compound, theory, remark, n-type Schottky barrier [eV]
film of ErH2 on CdZnTe2 (001), ML-r2SCAN with HSE06 band edges, this method failed a lab check; 4f levels left out, 0.2
film of NbPt2 on InGaAs2 (001), ML-r2SCAN with HSE06 band edges, this method failed a lab check, 0.0
"film of PtSn on Si (111), with segregated Mo", ML-r2SCAN with HSE06 band edges, this method failed a lab check, 0.7
film of HfAl3 on diamond (100), ML-r2SCAN with HSE06 band edges, this method failed a lab check, 4.1
film of Ti2In5 on Ge (100), ML-r2SCAN with HSE06 band edges, this method failed a lab check, 0.5
film of GdSi on AlGaN2 (0001), ML-r2SCAN with HSE06 band edges, this method failed a lab check; 4f levels left out, 0.8
"TaSn2 on Si(110), with segregated As", ML-r2SCAN with HSE06 band edges, this method failed a lab check, 0.4
film of ScRh on O-terminated diamond (111), ML-r2SCAN with HSE06 band edges, this method failed a lab check, 4.2
film of Au2Ga on AlP (001), ML-r2SCAN with HSE06 band edges, this method failed a lab check, 0.9
film of ZrNi on 3C-SiC (110), ML-r2SCAN with HSE06 band edges, this method failed a lab check, 0.6
film of Ni3Ge on CdTe (001), ML-r2SCAN with HSE06 band edges, this method failed a lab check, 0.4
film of VRh on O-terminated diamond (111), ML-r2SCAN with HSE06 band edges, this method failed a lab check, 3.3
V3Ge on 6H-SiC(000-1), ML-r2SCAN with HSE06 band edges, this method failed a lab check, 1.1
Nb3Ge on GaAs(001), ML-r2SCAN with HSE06 band edges, this method failed a lab check, 0.6
Pt3In on Ge(001), ML-r2SCAN with HSE06 band edges, this method failed a lab check, 0.7
film of ScPd on Ge (110), ML-r2SCAN with HSE06 band edges, this method failed a lab check, 0.4
film of PtCoO2 on InAlP2 (001), ML-r2SCAN with HSE06 band edges, this method failed a lab check, 1.2
PdH on AlGaN2(000-1), ML-r2SCAN with HSE06 band edges, this method failed a lab check, 1.7
film of Rh on O-terminated diamond (100), ML-r2SCAN with HSE06 band edges, this method failed a lab check, 2.9
film of HfSi on diamond (110), ML-r2SCAN with HSE06 band edges, this method failed a lab check, 4.3
film of ScPd3 on β-Ga2O3 (001), ML-r2SCAN with HSE06 band edges, this method failed a lab check, 0.1
film of TiFe on AlGaN2 (000-1), ML-r2SCAN with HSE06 band edges, this method failed a lab check, 1.5
film of NbGa3 on c-BN (110), ML-r2SCAN with HSE06 band edges, this method failed a lab check, 2.8
film of ScIr on N-terminated diamond (110), ML-r2SCAN with HSE06 band edges, this method failed a lab check, 2.7
film of LaSi2 on AlN (0001), ML-r2SCAN with HSE06 band edges, this method failed a lab check, 1.9
film of PdCu3 on CdTe (001), ML-r2SCAN with HSE06 band edges, this method failed a lab check, 0.4
film of NiP on 6H-SiC (000-1), ML-r2SCAN with HSE06 band edges, this method failed a lab check, 1.0
film of Ru on β-Ga2O3 (001), ML-r2SCAN with HSE06 band edges, this method failed a lab check, 1.0
film of TiCo3 on diamond (100), ML-r2SCAN with HSE06 band edges, this method failed a lab check, 4.1
film of IrGa on AlGaAs2 (110), ML-r2SCAN with HSE06 band edges, this method failed a lab check, 0.9
"film of Lu5Si3 on Si (110), with segregated N", ML-r2SCAN with HSE06 band edges, this method failed a lab check, 0.3
film of MgPd on ZnO (10-10), ML-r2SCAN with HSE06 band edges, this method failed a lab check, -0.1